La2Ti4O11 (space group C2/c) | ML-r²SCAN | average electron effective mass 6.6 m0
LaH₂(111) on a Be₂C(111) substrate | ML-r2SCAN+rVV10 with HSE06 band edges (remark: this method failed a lab check) | φBn 0.92 eV
Ti2Ir4BeZn (space group R-3m) | ML-r²SCAN | enthalpy of formation -0.84 eV/atom
Ta₂AlC(0001) on an InF₃(0001) substrate | ML-r2SCAN+rVV10 with HSE06 band edges (remark: this method failed a lab check) | φBn 0.26 eV
C6H15AsO2 (space group P21/c) | ML-r2SCAN+rVV10 | compression modulus 10.2 GPa
PuPSe (space group P4/nmm, No. 129) | ML-r²SCAN | compression modulus 71 GPa
Y₃Ag₃As₆Pd₁₃ (space group C2, No. 5), Ag diffusing interstitially, path: the easiest | ML-r2SCAN on a learned potential's paths | migration energy ΔEm 0.28 eV
amorphous SiO₂/HfO₂ with a mixed-oxide dipole layer (75% Be, 25% Tb) | ML-r²SCAN (remark: a learned potential made the glass; this method failed a lab check; the HfO2 is largely crystalline) | shift in threshold voltage -0.086 V